Estimates, from a fitted model

Each compound, then its ML-estimated Young modulus [GPa]
Bi3 Ga1 Te6: 43.1
Ge1 O7 V2: 94
Er$_{0.667}$Eu$_{0.4669}$Yb$_{0.2001}$Lu$_{0.667}$Si$_{2}$O$_{7}$: 177
In2 La1 Nb1 O7: 175
Mg3Sc0.3Bi0.49Sb1.2Te0.01: 54
ZrNbTaTiVC5: 463
Al$_{0.9}$In$_{0.1}$N: 286
HgSe0.2Te0.8: 37.6
Hf2.3Ni2Sn0.7: 190
calcium diboride (CaB$_{2}$): 210
Cd$_{0.9}$Cu$_{0.1}$O: 105
Nb$_{0.95}$Ta$_{0.05}$C$_{0.964}$ (Fm$\bar{3}$m, #225): 476
W$_{0.196}$Cr$_{0.784}$Ni$_{0.01}$Fe$_{0.01}$: 299
Zn$_{0.15}$Ni$_{0.85}$: 202
BaZr3Ga: 71
Ag1 O2 P1: 45.5
ZnSeBr4: 16.5
C5 Mn1 Nb1 Ta1 Ti1 Zr1: 419
Ag4 Pt1 Sn5: 71
Bi1 H3 N10 O2: 27.8
Er$_{0.08}$Ho$_{0.92}$: 65
HoB66: 394
Cu6 Nb7: 188
N2SnC: 59
Ge1 Hf3 N1: 256
Zr$_{0.04}$V$_{0.96}$C: 441
Sm2 Y1: 51
Ti$_{0.11}$V$_{0.89}$C: 462
Pd1 Pt1 S2: 82
Ta$_{0.216}$Ho$_{0.324}$Fe$_{0.37}$Al$_{0.09}$: 118
La3Bi2: 70
C2 Hf3 Si1: 320